Values estimated by a neural network for materials that may not exist

When melt-quenched amorphous Sn0.6Ti0.2Si0.2O2 is calculated with ML-r²SCAN+rVV10 (remark: a learned potential made the glass), the ρ is 5.21 g cm⁻³.

When Sc6As2S in #189 is calculated with ML-r²SCAN, the K0 is 91 GPa.